None of the values below was calculated or measured; each is a machine-learned estimate of what the named method would yield. Some random noise has been added.

The ML-predicted r2SCAN meta-GGA solute segregation energy (energy with the dopant at its preferred interface site less that with it in the semiconductor) for an interface between CaGe2 and Si(111) containing substitutional As (remark: an idealized interface) is -1.3 eV.
Here the interface segregation energy (lowest-energy interface site minus semiconductor bulk site) for the NiAs2 (relaxed from COD 9012572)/Si(001) heterointerface hosting Sn occupying one Si site (remark: an idealized interface) is given by ML-predicted r2SCAN meta-GGA as -0.30 eV.
If you need the interface segregation energy (referenced to the dopant inside the semiconductor, negative if the best interface site attracts it) for Ge on the Si sublattice at the plane of contact between TiSb and Si(001) (remark: an idealized interface), ML-predicted r2SCAN meta-GGA gives 0.2 eV.
If you need the segregation energy (dopant energy at the best interface site minus that inside the semiconductor) for the Mo3Ge/Ge(110) interface with Zn on a host lattice site (remark: an idealized interface), ML-predicted r2SCAN meta-GGA gives about -0.85 eV.
The segregation energy per atom (most stable interface position minus a position inside the semiconductor) obtained with ML-predicted r2SCAN meta-GGA for HfMo2 on Si(001) with Sn occupying one Si site at the interface (remark: an idealized interface) is -0.2 eV.
We consider an interstitial O atom at the buried interface of Yb-covered Si(001) (remark: an idealized interface), for which the ML-predicted r2SCAN meta-GGA segregation energy (negative when the best interface site is more stable than a site inside the semiconductor) is -1.8 eV.
When a single Sc interstitial sitting between the a-Zr0.7La0.3O1.85 film and the Si(001) surface (remark: an idealized interface; a learned potential made the glass) is treated with ML-predicted r2SCAN meta-GGA, the dopant segregation energy is about -3.4 eV.
With exchange and correlation described by ML-predicted r2SCAN meta-GGA, the best-site segregation energy for the W interstitial at the Ge(001) face beneath a layer of LaRu2 (remark: an idealized interface) is about -2.5 eV.
